Estimates for ideal, clean interfaces

ML-predicted r2SCAN+rVV10 predicts that Pnma PtSi(011) on P4/mmm NbRu(110) has a W_sep of 4.09 J m⁻².

ML-predicted r2SCAN+rVV10 gives Ru(10-10)/cubic ZnS(100) (remark: this method failed a lab check: work of separation) a W_sep of 2.46 J m⁻².

ML-predicted r2SCAN+rVV10 gives NbPd3(112)/NbSb2(10-1) a W_sep of 2.17 J m⁻².

ML-predicted r2SCAN+rVV10 predicts that Fm-3m PbTe(110) on Fm-3m Mg2Sn(110) has a W_sep of 1 J m⁻².